# Learned estimates of DFT results for known or invented materials

When monoclinic Cs$_{6}$La$_{2}$AmCl$_{2}$F$_{14}$ [P2$_{1}$] is calculated with ML-hybrid DFT (HSE06), the estimated VBM–CBM gap is 3.22 eV.
When a (011)-oriented surface of orthorhombic AgPbRu$_{2}$O$_{7}$ [Imma] is calculated with ML-DFT (r2SCAN), the vacuum work function is 5.69 eV.
We ran ML-hybrid DFT (HSE06) on YSc17Ir6O36 [P1] and found that its estimated VBM–CBM gap is 3.87 eV.
When a (11-1)-oriented surface of monoclinic Pr$_{2}$SbFeO$_{6}$ [P2$_{1}$/c] is calculated with ML-r²SCAN+U, the γ$_{surf}$ is 0.71 J/m^2.
When Au (111) deposited on MgF$_{2}$ (110) is calculated with ML-r²SCAN+rVV10 with HSE06 band edges, the Φ$_{Bn}$ is 3.52 eV.
When the (10-11) surface of Y2SeS [P-6m2] is calculated with ML-DFT (r2SCAN), the γ$_{surf}$ is 1.01 J/m^2.
When orthorhombic YPd$_{4}$ [Imma] is calculated with ML-DFT (r2SCAN), the electron-phonon resistivity at 300 K is 14.4 uOhm cm.
We ran ML-r²SCAN+U+rVV10 on a (001)-oriented surface of monoclinic NaGaTeO$_{5}$ [C2/c] (from the bulk band edges) and found that its ionization potential is 7.51 eV.
We ran ML-hybrid DFT (HSE06) on monoclinic LaInW$_{2}$O$_{7}$ [P2$_{1}$/m] and found that its ε$_{∞}$ is 5.90.
When monoclinic Fe$_{3}$Pt$_{6}$Al [P2$_{1}$/m] is calculated with ML-DFT (r2SCAN), the plasma energy is 3.71 eV.
We ran ML-hybrid DFT (HSE06) on Cs7Pu3Cr2S11 [C2/c] and found that its estimated VBM–CBM gap is 1.25 eV.
When GeSe (100) (Pnma) covered by OsP$_{2}$ (010) (Pnnm) is calculated with ML-r²SCAN+rVV10 (remark: this method failed a lab check), the separation work is 0.77 J/m^2.
When monoclinic SrCoMnN$_{2}$ [C2/m] is calculated with ML-DFT (r2SCAN) (remark: without LO-TO splitting), the maximum zone-center phonon frequency (no LO-TO splitting) is 667 cm^-1.
We ran ML-hybrid DFT (HSE06) on monoclinic CsRbVS$_{3}$ [C2/m] and found that its estimated VBM–CBM gap is 2.19 eV.
When the (001) surface of Cs2LiScP2 [P-4m2] is calculated with ML-r²SCAN+rVV10, the ionization potential is 1.45 eV.
We ran ML-r²SCAN+rVV10 on a (100)-oriented surface of monoclinic MgCaSi$_{2}$N$_{4}$ [Pc] and found that its γ$_{surf}$ is 1.92 J/m^2.
When tetragonal Y$_{3}$Mn$_{5}$Si$_{6}$Ni$_{4}$Pd$_{12}$Au$_{3}$ [P4mm] is calculated with ML-DFT (r2SCAN), the formation energy is -0.65 eV/atom.
When F in the Au matrix (T = 650 K) is calculated with ML-DFT (r2SCAN), the grain boundary segregation free energy is -0.45 eV.
When cubic Hf$_{3}$Re$_{3}$N [Fd-3m] is calculated with ML-DFT (PBEsol), the modulus of rigidity is 123 GPa.
We ran ML-DFT (r2SCAN) on amorphous Hf63Ge25Ta12 oxide (remark: a learned potential made the glass) and found that its dielectric constant κ (static) is 15.4.
We ran ML-DFT (PBEsol) on trigonal Pt$_{2}$MgAl$_{2}$Ge [P-3m1] and found that its compression modulus is 127 GPa.
We ran ML-DFT (r2SCAN) on Ti4NbRh3 [P4/mmm] and found that its modulus of rigidity is 47.6 GPa.
When tetragonal TiCoGe [P4/nmm] is calculated with ML-DFT (PBEsol), the estimated VBM–CBM gap is 0.00 eV.
We ran ML-DFT (r2SCAN) on the (110) surface of Y2TiO5 [C2/c] and found that its γ$_{surf}$ is 1.06 J/m^2.